formula	symmetry	case	theory	remark	result
La (111)–Si2N2O (010) (sinoite type) interface	-	-	ML-r2SCAN+rVV10 with HSE06 band edges	-	barrier height ΦBn 3.45 eV
monolayer Sb2Te3/NbSe2 interface	-	-	ML-r2SCAN+rVV10 with HSE06 band edges	this method failed a lab check	barrier height ΦBn 0.55 eV
monolayer h-BN/RhTe2 interface	-	-	ML-r2SCAN+rVV10 with HSE06 band edges	this method failed a lab check	barrier height ΦBn 3.83 eV
Te2Se	#186	Re substitutional on Se	ML-HSE06	further charges may be stable	ε(+1/0) − Ev 0.46 eV
NaYSn	P-62m	(11-21) surface	ML-r2SCAN	-	E_surf 0.82 J m-2
K4AlVSiO10	Pmn21	-	ML-r2SCAN	without LO-TO splitting	highest phonon wavenumber at q = 0 (without LO–TO splitting) 1113 cm-1
R-3m CuAlO2 (01-12) grown on Pbcn Rh2O3 (100)	-	-	ML-r2SCAN+rVV10 with HSE06 band edges	-	band offset VBM(CuAlO2) − VBM(Rh2O3) 0.11 eV
amorphous Fe87P13 oxide	-	-	ML-r2SCAN+rVV10	a learned potential made the glass	ΔEf -2.16 eV per atom
a-SnGaWOx (Sn:Ga:W = 84:8:8)	-	-	ML-r2SCAN with HSE06's shift	a learned potential made the glass; this method failed a lab check	estimated Tauc gap 2.73 eV
AlIr/a-ZrO2 interface, with 4.5 O/nm² at the interface	-	-	ML-r2SCAN	a learned potential made the glass; this method failed a lab check	metal gate effective work function 4.36 eV
lithium aluminum nitride (Li3AlN2)	#206	neutral vacancy on the N sublattice, N-rich	ML-r2SCAN	-	formation enthalpy 5.24 eV
solid solution of zirconium in gold at a temperature of 550 K	-	-	ML-r2SCAN	-	grain-boundary segregation free energy ΔG_seg -0.21 eV